Learned estimates of DFT results for possibly hypothetical materials (not first-principles results):

[ML-r2SCAN] tetragonal Nb17Sn4C16 (P4/mmm): shear elastic modulus = 119 GPa
[ML-r2SCAN] orthorhombic BaAgScSe3 (Cmcm): shear elastic modulus = 25.9 GPa